Estimates from a network trained on simulations for materials that may not exist (not simulated directly)

With ML-r2SCAN meta-GGA, we obtain for monoclinic TiV₆CoMo₃ intermetallic (No. 11) an energy of formation of -0.1 eV per atom. Calculations on a (022̄1)-oriented surface of rhombohedral Hf₉Zr₆Ni₃Au intermetallic (No. 166) with ML-r2SCAN meta-GGA yield a work function of 3.6 eV. With ML-r2SCAN meta-GGA, we obtain for monoclinic CuScSeTe (No. 4) a mean electron mass of 0.9 electron masses. Calculations on Rb3CoF7 (P21/c) with ML-r²SCAN+U+rVV10 yield a hole mass of 17 m_e. With ML-r²SCAN+rVV10, we obtain for monoclinic Sb₂P₂O₅F₂ (No. 14) a mean electron mass of 1.7 electron masses. With ML-TASK, we obtain for Lu16HfZr15O56 (Cm) a predicted band gap of 5.4 eV. Calculations on the PtTe/1L GeSe contact with ML-r²SCAN+rVV10 yield a unrelaxed work of separation of 0.4 J/m². With ML-r²SCAN+rVV10, we obtain for a two-layer SAs slab (remark: this method failed a lab check) a work of separation of 0.28 J/m². Calculations on amorphous SiO2/HfO2 with an oxide layer of 75% Ti and 25% Po with ML-r2SCAN meta-GGA (remark: a learned potential made the glass; this method failed a lab check; the HfO2 is largely crystalline) yield a threshold shift of -0.57 V. With ML-r2SCAN meta-GGA, we obtain for orthorhombic Mn₄Ir₅Ga intermetallic (No. 47) a predicted band gap of 0.0 eV. Calculations on orthorhombic scandium carbide (Sc₄C₃) (No. 41) with ML-r2SCAN meta-GGA yield a predicted band gap of 0.4 eV. Calculations on the TiN (001)/rhombohedral oxyfluoride-type YOF (0001) interface with ML-r²SCAN+rVV10 (remark: this method failed a lab check) yield a work of separation of 0.5 J/m².